Surrogate-model predictions for materials that may not exist (not calculations).

compound	space group	case	theory	remark	ε(0/−1) − Ev [eV]
lanthanum copper oxysulfide	P4/nmm	vanadium-on-La substitution	ML-r2SCAN with HSE06 band edges	further charges may be stable	1.27